These calculated values have been blurred a little, so none is exact

formula  system  theory  remark  E_bind (isolated defects minus complex) for La_Hf^{0} + Y_Hf^{0} -> (La_Hf–Y_Hf)^{0} [eV]
m-hafnia  Y–La defect pair (Y_Hf–La_Hf)  approximate HSE06  the host may rearrange around La_Hf–Y_Hf(0)  0.96